These calculated values have been blurred a little, so none is exact

Formula, Symmetry, System, Functional, Remark, Defect-pair binding energy for Ca_Ga(+1) + v_Ga(+1) → Ca_Ga–v_Ga(+2) [eV]
wurtzite GaN, P63mc, Ca_Ga-V_Ga pair, approximate HSE06, Ca_Ga–v_Ga(+2) can rearrange into a lower defect; the host may rearrange around Ca_Ga–v_Ga(+2); Ca_Ga–v_Ga can rearrange into a lower defect, 2.57